Calculated results with some random noise added

approximate HSE06 predicts that a vacant Al site beside La replacing an Al atom in alpha-Al2O3 (remark: La_Al–v_Al(0) can rearrange into a lower defect; the host may rearrange around La_Al–v_Al(0); La_Al–v_Al can rearrange into a lower defect) has a ε(0/-1) referenced to the valence band edge of 1.66 eV.
approximate HSE06 gives interstitial Na with charge +1 in 4H-SiC a kinetic barrier to long-range diffusion (within the (0 0 1) plane) of 2.39 eV.
approximate HSE06 predicts that Li on Zn's site next to a vacancy of Ga in crystalline InGaZnO4, with Ga and Zn ordered in rows (remark: Li_Zn–v_Ga(0) can rearrange into a lower defect; the host may rearrange around Li_Zn–v_Ga(-1); Li_Zn–v_Ga can rearrange into a lower defect) has a ε(0/-1) − E_V of 1.92 eV.
approximate HSE06 gives substitutional F on the O sublattice next to an O atom at an interstitial site in ferroelectric orthorhombic HfO2 (remark: F_O–O_i(-1) has rearranged away from the named sites) a binding energy of the complex formed via F_O(+1) + O_i(-2) → F_O–O_i(-1) of 1.32 eV.
approximate HSE06 gives the Ti_Hf-Y_Hf complex in HfZrO4 (space group Pc) (an ordered alloy) (remark: the host may rearrange around Ti_Hf–Y_Hf(+1)) a pair binding energy (Ti_Hf(+1) + Y_Hf(0) → Ti_Hf–Y_Hf(+1)) of 0.2 eV.
approximate HSE06 predicts that the C_Si-S_O pair in alpha-quartz SiO2 (space group P3221) (remark: C_Si–S_O can rearrange into a lower defect; the host may rearrange around C_Si–S_O(+2)) has a +2/+1 thermodynamic level (from VBM) of 1.48 eV.
approximate HSE06 gives Mg at a site normally held by C adjacent to the C_i defect in diamond a pair binding energy (Mg_C(-1) + C_i(0) → Mg_C–C_i(-1)) of 4.56 eV.
approximate HSE06 predicts that the Bi_Ge-N_Ge pair in germanium has a binding energy (positive if they attract) (between neutral defects) of 2.02 eV.
approximate HSE06 predicts that a carbon atom occupying a nitrogen site beside an Al_B substitution in h-BN (space group P63/mmc) has a binding energy of the pair in charge state 0 of -0.07 eV.
approximate HSE06 predicts that the 1NN complex of substitutional Be on the Ga site with C occupying one O site in monoclinic Ga2O3 has a E(+1/-1) − E_VBM of 3.15 eV.
approximate HSE06 predicts that B on Be's site next to Li on Be's site in wurtzite BeO has a ε(0/-2) measured down from the conduction band edge of 1.66 eV.
approximate HSE06 predicts that the V_O defect directly beside the Al_Sc substitutional defect in cubic Sc2O3 has a binding energy of the neutral pair of -0.28 eV.
approximate HSE06 predicts that the first-neighbour pair formed by substitutional Mg on the Si site and substitutional C on the N site in β-Si3N4 (remark: C_N–Mg_Si(+3) can rearrange into a lower defect; C_N–Mg_Si can rearrange into a lower defect) has a binding energy for E_F pinned at the valence band's top of 1.59 eV.
approximate HSE06 predicts that the V_O defect directly beside the H_i defect in rutile SnO2 (remark: the atom fills the vacancy) has a binding energy (positive if they attract) (v_O(0) + H_i(+1) → v_O–H_i(+1)) of 1 eV.
approximate HSE06 gives Ca on Ga's site next to Ca on Ga's site in hexagonal GaN a binding energy of the pair in charge state -2 of -0.76 eV.
approximate r2SCAN gives Ga interstitial [+1] in ZnSe (space group F-43m) (zinc-blende) a migration barrier (in all three dimensions) of 0.82 eV.
approximate HSE06 gives the first-neighbour pair formed by the Ca-on-Zr substitution and Ca occupying one Zr site in monoclinic ZrO2 (space group P21/c) (remark: the host may rearrange around Ca_Zr–Ca_Zr(-2)) a position of the -2/-4 level above the VBM of 2.04 eV.
approximate HSE06 gives the nearest-neighbour configuration of one Zn atom in place of a host Si atom and one Zn atom in place of a host Si atom in diamond cubic Si (space group Fd-3m) a -1/-2 transition level relative to the CBM (downward) of 0.68 eV.
approximate HSE06 predicts that Ca substituting for Al next to O on the N sublattice in w-AlN has a transition level above valence band (+1/0) of 0.74 eV.
approximate HSE06 gives the O_P substitutional defect paired with the P monovacancy at nearest-neighbour distance in zinc-blende GaP (remark: the host may rearrange around O_P–v_P(+2); the host may rearrange around O_P–v_P(0); O_P–v_P can rearrange into a lower defect) a +2/0 level, VBM-referenced of 0.86 eV.
approximate r2SCAN predicts that the Li interstitial in charge state +1 in CdTe (space group F-43m) (zinc-blende) has a rate-limiting migration barrier (in all three dimensions) of 0.77 eV.
approximate r2SCAN predicts that N migration by the vacancy mechanism in GaAs (space group F-43m) (zinc-blende, on As's site, paired with a vacancy of As, charge +1) has a hopping barrier for long-range diffusion (in all three dimensions) of 3.38 eV.
approximate r2SCAN gives mobile interstitial Si in the 0 charge state in Y2O3 (bixbyite) a migration barrier (in all three dimensions) of 1.79 eV.
approximate HSE06 gives interstitially diffusing H [+1] in LaAlO3 (space group R-3c) (rhombohedral) an energy barrier for diffusion (excluding formation) (in all three dimensions) of 0.14 eV.